Values estimated by a neural network for known or invented materials (not simulated directly)

monoclinic FeMg2O6W (P2_1/c), neutral Mg-site vacancy, Mg-rich / ML-r2SCAN+U / defect formation enthalpy ΔHf 4.8 eV
ZrY2O5 (P21/c), neutral O vacancy, O-rich / ML-r2SCAN / defect formation enthalpy ΔHf 6.5 eV
monoclinic Ag2CoO4S (Pc), neutral S-site vacancy, S-rich / ML-r2SCAN / defect formation enthalpy ΔHf 4.2 eV
orthorhombic Gd7LaO12 (I2_12_12_1), neutral O-site vacancy, O-rich / ML-r2SCAN / defect formation enthalpy ΔHf 6.8 eV
NbAlPb4O8 (Cmcm), neutral Nb vacancy, Nb-rich / ML-r2SCAN / defect formation enthalpy ΔHf 13.0 eV
tetragonal terbium disilicate (P4_12_12), neutral O-site vacancy, O-rich / ML-r2SCAN / defect formation enthalpy ΔHf 6.0 eV
tetragonal Cs2HgSe4Sn (I-42m), neutral Se-site vacancy, Se-rich / ML-r2SCAN+rVV10 / defect formation enthalpy ΔHf 1.6 eV
NaGdTe2 (Fd-3m), neutral Te vacancy, Te-rich / ML-r2SCAN / defect formation enthalpy ΔHf 4.1 eV
orthorhombic Ag5La6Mg (Immm), neutral Mg-site vacancy, Mg-rich / ML-r2SCAN / defect formation enthalpy ΔHf 1.0 eV
triclinic Hf2O7Sc2 (P1), neutral O-site vacancy, O-rich / ML-r2SCAN / defect formation enthalpy ΔHf 6.5 eV
monoclinic Cr3O8V2 (P2_1/c), neutral vanadium-site vacancy, V-rich / ML-r2SCAN+U / defect formation enthalpy ΔHf 5.1 eV
cubic ordered Mg0.25Zn0.75Se (P-43m), neutral Se-site vacancy, Se-rich / ML-r2SCAN / defect formation enthalpy ΔHf 4.0 eV
Ni2Zn (I4/mmm), neutral Ni vacancy, Ni-rich / ML-r2SCAN / defect formation enthalpy ΔHf 1.0 eV
orthorhombic BeS2Zn (Pca2_1), neutral S-site vacancy, S-rich / ML-r2SCAN / defect formation enthalpy ΔHf 4.1 eV
orthorhombic Ba3Pd2Zn9 (Immm), neutral Ba-site vacancy, Ba-rich / ML-r2SCAN / defect formation enthalpy ΔHf 2.3 eV
trigonal InO6PSi (P-31c), neutral O-site vacancy, O-rich / ML-HSE06 / defect formation enthalpy ΔHf 4.9 eV
rhombohedral ordered Zn0.5Cd0.5O (R-3m), neutral O-site vacancy, O-rich / ML-r2SCAN+U / defect formation enthalpy ΔHf 2.8 eV
hexagonal In4Pd4Y (P6_3/mmc), neutral Y-site vacancy, Y-rich / ML-r2SCAN / defect formation enthalpy ΔHf 3.6 eV
Ti2In2Sn3As6O5 (P21212), neutral As vacancy, As-rich / ML-r2SCAN / defect formation enthalpy ΔHf 1.2 eV
Cu3CaIrO6 (R-3c), neutral Cu vacancy, Cu-rich / ML-r2SCAN / defect formation enthalpy ΔHf 1.2 eV
orthorhombic Rb3S2Se (Pbam), neutral S-site vacancy, S-rich / ML-r2SCAN+rVV10 / defect formation enthalpy ΔHf 1.1 eV
monoclinic BiGdO3 (Cm), neutral O-site vacancy, O-rich / ML-r2SCAN / defect formation enthalpy ΔHf 3.9 eV
monoclinic PdTe4Ti (P2/m), neutral Te-site vacancy, Te-rich / ML-r2SCAN / defect formation enthalpy ΔHf 1.0 eV
CaPdGe (P-62m), neutral Ge vacancy, Ge-rich / ML-r2SCAN / defect formation enthalpy ΔHf 1.6 eV